{"compound": "Mg2TeSe", "space_group": "R3m", "system": "neutral Mg vacancy, under magnesium-rich conditions", "method": "ML-r2SCAN+rVV10", "energy of formation [eV]": 4.33}
{"compound": "solid solution of fluorine in aluminum at a temperature of 550 K", "method": "ML-DFT-r2SCAN", "ΔG_seg (bulk → GB) [eV]": -0.76}
{"compound": "La2CuAu", "space_group": "Pmc2_1", "system": "neutral La vacancy, under lanthanum-rich conditions", "method": "ML-DFT-r2SCAN", "energy of formation [eV]": 2.03}
{"compound": "Pb0.5Sr0.5SnO3/NaSbO3 heterojunction, coherently strained to (001)-oriented GdScO3", "method": "an ML model of a dielectric-dependent hybrid with spin–orbit coupling", "remark": "this method failed a lab check", "conduction band step from the first layer to the second layer [eV]": -1.64}
{"compound": "cubic LaAlO3(110) deposited on HgCdTe2(112) [zincblende (110)]", "method": "ML-r2SCAN+rVV10 with HSE06 band edges", "valence band step from the substrate to the film [eV]": -2.51}
{"compound": "Ba6AlV3In2S18", "space_group": "P21", "method": "ML-DFT-r2SCAN", "shear modulus G [GPa]": 14.3}
{"compound": "MgGaS2Cl", "space_group": "P-3m1", "method": "ML-r2SCAN+rVV10", "electron effective mass m* [m_e]": 0.31}
{"compound": "Cd0.75Zn0.25Se/Al0.125Ga0.875As heterojunction, coherently strained to (001)-oriented AlAs0.375Sb0.625", "method": "ML-HSE06 with spin–orbit coupling", "remark": "this method failed a lab check", "valence band step from the second layer to the first layer [eV]": -0.96}
{"compound": "Sr11Ca15Sn4Te30", "space_group": "Cccm", "method": "ML-r2SCAN and r2SCAN+rVV10", "high-frequency dielectric constant": 7.13}
{"compound": "Sn(100) on Pt-ended PtCoO2(0001) (delafossite structure)", "method": "ML-r2SCAN+rVV10", "remark": "this method failed a lab check", "ideal work of separation [J/m2]": 4.07}
{"compound": "LiCo(TeO4)(OH)", "space_group": "P2_1/c", "method": "ML-DFT-HSE06", "high-frequency dielectric constant": 3.42}
{"compound": "(100) rock salt HoBi surface", "method": "ML-DFT-r2SCAN", "work function Φ [eV]": 4.00}
{"compound": "KVSO3F4", "space_group": "P21/m", "method": "ML-r2SCAN+U", "shear modulus G [GPa]": 12.1}
{"compound": "(100) BaGeO3 surface", "space_group": "P2_1/c", "system": "from the bulk band edges", "method": "ML-DFT-HSE06", "valence band maximum below the vacuum level [eV]": 7.36}
{"compound": "La8Ga2Ni2Rh4Au13", "space_group": "Cmcm", "system": "(112) surface", "method": "ML-DFT-PBEsol", "surface energy [J/m2]": 1.13}
{"compound": "melt-quenched amorphous Si0.8B0.15Ga0.05O1.9", "method": "ML-r2SCAN+rVV10", "remark": "a learned potential made the glass", "formation energy per atom [eV atom⁻¹]": -2.87}
{"compound": "Sr5Ge2N6", "space_group": "C2/c", "system": "Sb on Ge's site", "method": "ML-r2SCAN with HSE06 band edges", "remark": "further charges may be stable", "(+1/0) charge transition level above the VBM [eV]": 1.97}
{"compound": "Zn2Si2SbP3", "space_group": "C2", "system": "P vacancy, at the chemical potential limit most favorable to the defect", "method": "ML-r2SCAN with HSE06 band edges", "remark": "further charges may be stable", "defect formation energy E^f for a mid-gap Fermi level [eV]": 2.18}
{"compound": "Tl(0001)/monolayer SnS junction", "method": "ML-r2SCAN+rVV10 with HSE06 band edges", "remark": "this method failed a lab check", "barrier height Φ_Bn [eV]": 0.63}
{"compound": "bilayer PtS", "method": "ML-r2SCAN+rVV10", "remark": "this method failed a lab check", "W_sep [J/m2]": 0.544}
{"compound": "Ge/Ga0.625Al0.375As heterojunction, coherently strained to (001)-oriented Si", "method": "ML-HSE06 with spin–orbit coupling", "remark": "this method failed a lab check", "conduction band step from the first layer to the second layer [eV]": 0.05}
{"compound": "YBi7Au8O24", "space_group": "Pm", "system": "Y-site Tm", "method": "an ML model of the study of a defect (r2SCAN, against HSE06's band edges)", "remark": "further charges may be stable", "mid-gap defect formation energy in the most favourable chemical-potential limit [eV]": 0.01}
{"compound": "(110) Zr2GaSi surface", "space_group": "Amm2", "method": "ML-RPBE", "RPBE adsorption energy of H [eV]": -0.54}
{"compound": "Sc3MoN5", "space_group": "C2", "method": "ML-DFT-r2SCAN", "predicted electronic band gap [eV]": 0.88}